Estimated by a model fitted to DFT

At the surrogate r2SCAN+rVV10 level, an orthorhombic CaSnO3(010)/orthorhombic RbO(001) junction shows a work of separation of 0.5 J/m².

According to surrogate r2SCAN+rVV10, a body-centered cubic Nb(111)/cubic MgPd(110) junction has a work of separation of 2.81 J/m².

At the surrogate r2SCAN+rVV10 level, a rhombohedral Ni3C(01-12)/hexagonal Co(10-10) junction shows a work of separation of 3.67 J/m².

According to surrogate r2SCAN+rVV10, I4/m Ti5Se4(110) on Pm-3m RbAu(110) (remark: this method failed a lab check: work of separation) has a work of separation of 0.86 J/m².